Estimates for ideal, clean interfaces

## hexagonal ZnO(10-10) on tetragonal GdVO4(110)
estimated r2SCAN+rVV10 results
work of separation (WoS): 1.01 J/m2

## orthorhombic Ag2BaSnSe4(001) on rhombohedral BaGeF6(10-10)
estimated r2SCAN+rVV10 results
work of separation (WoS): 0.48 J/m2

## cubic Ac(111) on orthorhombic Cs2P3(001)
estimated r2SCAN+rVV10 results
remark: this method failed a lab check: work of separation
work of separation (WoS): 0.19 J/m2

## cubic Pt(100) on monoclinic Y2MoO6(100)
estimated r2SCAN+rVV10 results
remark: this method failed a lab check: work of separation
work of separation (WoS): 1.66 J/m2

## Al-terminated LiAlO2(101)–La(111) interface
estimated r2SCAN+rVV10 results
remark: this method failed a lab check: a work of adhesion's change between two substrates
interfacial cleavage energy: 2.17 J/m2

## monoclinic Ir4Si5(001) on hexagonal Ti(10-10)
estimated r2SCAN+rVV10 results
work of separation (WoS): 4.7 J/m2

## cubic CoSi(110) on monoclinic Sr2B2O5(001)
estimated r2SCAN+rVV10 results
remark: this method failed a lab check: work of separation
work of separation (WoS): 0.82 J/m2

## hexagonal PtSn(10-10) on hexagonal Lu(10-10)
estimated r2SCAN+rVV10 results
work of separation (WoS): 3.35 J/m2

## tetragonal Zr2Si(101) on orthorhombic AlInN2(010) [wurtzite (10-10)]
estimated r2SCAN+rVV10 results
remark: this method failed a lab check: work of separation
work of separation (WoS): 2.97 J/m2

## I41/amd YSi2(001) on I4/mmm HfH2(101)
estimated r2SCAN+rVV10 results
work of separation (WoS): 2.3 J/m2

## I4/mcm CuAl2(211) on R-3m KSmS2(10-14)
estimated r2SCAN+rVV10 results
remark: this method failed a lab check: work of separation
work of separation (WoS): 0.9 J/m2

## orthorhombic Cr3C2(001) on rhombohedral NaLuS2(10-14)
estimated r2SCAN+rVV10 results
remark: this method failed a lab check: work of separation
work of separation (WoS): 1.6 J/m2

## P63/mmc V2GaC(0001) on C2/m Ga4GeO8(20-1)
estimated r2SCAN+rVV10 results
remark: this method failed a lab check: work of separation
work of separation (WoS): 1.8 J/m2

## tetragonal NbP(001) on hexagonal AlTi4N3(0001)
estimated r2SCAN+rVV10 results
work of separation (WoS): 4.56 J/m2

## hexagonal Ti3Al(10-10) on cubic NiAl(111)
estimated r2SCAN+rVV10 results
work of separation (WoS): 4.13 J/m2

## hexagonal MoP(10-10) on rhombohedral Ba3Nb2O8(0001)
estimated r2SCAN+rVV10 results
remark: this method failed a lab check: work of separation
work of separation (WoS): 0.42 J/m2